About these data: all values are estimated by a machine-learned model of the named method and are neither calculated nor measured. Some random noise has been added.

System: an extra W atom between lattice sites located at the Ge(001)/Hf2Ni boundary (remark: an idealized interface); functional: ML-estimated r2SCAN; segregation energy (best interface site versus semiconductor bulk, negative values favour pile-up): -2.8 eV.
For the Na_i defect at the interface that Si(001) forms with Cr (remark: an idealized interface), we find the ML-estimated r2SCAN interface segregation energy (lowest-energy interface site minus semiconductor bulk site) to be -2.0 eV.
We report the ML-estimated r2SCAN interface segregation energy (referenced to the dopant inside the semiconductor, negative if the best interface site attracts it) for the Te_Si substitutional defect where amorphous Mg0.8Al0.2O1.1 meets Si(001) (remark: an idealized interface; a learned potential made the glass) as -0.49 eV.
For reference, the ML-estimated r2SCAN interface segregation energy (referenced to the dopant inside the semiconductor, negative if the best interface site attracts it) for a substitutional C atom at an interface site in the Ta3Sn (relaxed from COD 4123983)/Si(110) stack (remark: an idealized interface) is -1.15 eV.
As for a complex of a single Au interstitial and the Sc_i defect at nearest-neighbour separation in HfO2 (P21/c), the pair dissociation energy (energy needed to split the neutral pair into isolated neutral defects) with ML-estimated HSE06 comes out at 2.02 eV.
Using ML-estimated r2SCAN, we find that the impurity-modified work of separation for Fe(110) in contact with NaCl(110) (rock salt structure) across an interface containing 7.6 N atoms per square nanometre (remark: not checked against measurements) is 0.1 J/m2.
We consider the Sn (white tin)/Si(110) interface with Ga at a site normally held by Si (remark: an idealized interface), for which the ML-estimated r2SCAN solute segregation energy (energy with the dopant at its preferred interface site less that with it in the semiconductor) is about -0.96 eV.
Using ML-estimated HSE06, we find that the association energy (energy released on pairing, with all species neutral) for SiGe, ordered as zinc blende (the real alloy is random) containing Mg on the Ge sublattice and a single Br atom replacing Si as nearest neighbours is about 2.87 eV.
If ML-estimated r2SCAN is used for an extra vanadium atom between lattice sites located at the SiGe(001)/WIr boundary (remark: an idealized interface), the resulting energy of segregation (dopant at the optimal interface site minus dopant in the semiconductor) is -2.1 eV.
Question: For Si2N2O containing Ti on the Si sublattice and a vacancy on the Si sublattice as nearest neighbours, what is the defect-pair binding energy (all species neutral, positive for attraction) in ML-estimated HSE06? Answer: 3.3 eV.
Within the ML-estimated r2SCAN approximation, the relaxed adhesion energy (work per area to split the interface, minimized over which surface keeps the impurity) for Bi(0001) in contact with N-ended tungsten carbide-type TaN(10-12) across an interface containing B at 13.6 atoms per nm² (remark: not checked against measurements) takes the value 0.0 J/m².
Note on Co occupying one B site and a single Cr interstitial on neighbouring sites in cubic BN: binding energy (cost of moving the two defects far apart, all species neutral) with ML-estimated HSE06 is 3.26 eV.
